Calculated results with some random noise added

{"formula": "wurtzite GaN", "case": "single P atom replacing N with the Sc-on-Ga substitution as its nearest neighbour", "xc": "approximate HSE06", "remark": "P_N–Sc_Ga(+6) can rearrange into a lower defect; P_N–Sc_Ga(+6) may not be converged", "binding energy associated with P_N(+1) + Sc_Ga(0) + 5 h⁺ → P_N–Sc_Ga(+6) [eV]": 0.09}